These calculated values have been blurred a little, so none is exact

- 4H-SiC (P63mc), one Ti atom in place of a host Si atom and substitutional Sc on the Si site side by side: approximate HSE06 stabilization energy of the pair in Sc_Si(-1) + Ti_Si(0) → Sc_Si–Ti_Si(-1) 0.5 eV
- wurtzite AlN (P63mc), germanium on the aluminum site paired with magnesium in place of one aluminum atom: approximate HSE06 binding energy evaluated at the valence band's top 0.49 eV
- diamond cubic Si (Fd-3m), extra, interstitial nitrogen atom beside a N_Si substitution: approximate HSE06 Fermi-level-dependent binding energy at the valence band's top 1.45 eV
- 2H-WS2 (P63/mmc), Cl substituting for S directly beside O on the S sublattice: approximate HSE06 pair binding energy (Cl_S(0) + O_S(0) → Cl_S–O_S(0)) 0.14 eV
- monoclinic HfO2 (P21/c), Nb on Hf's site next to interstitial F: approximate HSE06 (remark: Nb_Hf–F_i can rearrange into a lower defect; F_i can rearrange into a lower defect) binding energy of the pair in charge state -2 0.22 eV
- HfZrO4 (Pc), Ga on Hf's site next to W on Hf's site, an ordered alloy: approximate HSE06 (remark: a level of Ga_Hf–W_Hf may be missing) binding energy with pair and constituents neutral 3.24 eV
- wurtzite GaN, As_N-Be_i pair: approximate HSE06 (remark: the host may rearrange around As_N–Be_i(0)) binding energy for As_N(0) + Be_i(+2) + 2 e⁻ → As_N–Be_i(0) 0.43 eV
- β-Ga2O3, Ge_Ga substitutional defect next to Fe occupying one Ga site: approximate HSE06 binding energy with the Fermi level at mid-gap 0.27 eV
- monoclinic ZrO2, C on O's site next to interstitial F: approximate HSE06 (remark: C_O–F_i(+4) can rearrange into a lower defect; C_O–F_i can rearrange into a lower defect; C_O(+6) may not be converged; F_i(+1) can rearrange into a lower defect; F_i can rearrange into a lower defect) binding energy with the Fermi level at the host's own trapped hole's level -1.69 eV
- alpha-quartz GeO2 (P3121), F_O substitution next to Hf substituting for Ge: approximate HSE06 binding energy in the neutral charge state -0.04 eV
- diamond-cubic Ge (Fd-3m), In on Ge's site next to interstitial F: approximate HSE06 binding energy of the complex formed via In_Ge(-1) + F_i(-1) → In_Ge–F_i(-2) -0.32 eV
- α-quartz SiO2 (P3221), F on O's site next to S on O's site: approximate HSE06 energy gain upon F_O(-1) + S_O(0) → F_O–S_O(-1) 0.41 eV
- α-Al2O3, complex of one Zr atom in place of a host Al atom and the C-on-O substitution at nearest-neighbour separation: approximate HSE06 association energy for C_O(0) + Zr_Al(+1) → C_O–Zr_Al(+1) 0.19 eV
- C (Fd-3m), nearest-neighbour configuration of a single C vacancy and N at a site normally held by C: approximate HSE06 charge-conserving binding energy for N_C(0) + v_C(-1) → N_C–v_C(-1) 4.25 eV
- wurtzite ZnO, Na_Zn-Li_i complex: approximate HSE06 (remark: a level of Na_Zn may be missing) binding energy, neutral complex from neutral partners 3.45 eV
- ZB InP, substitutional P on the In site in the first coordination shell of substitutional Mg on the In site: approximate HSE06 energy gain upon Mg_In(-1) + P_In(+1) → Mg_In–P_In(0) 0.25 eV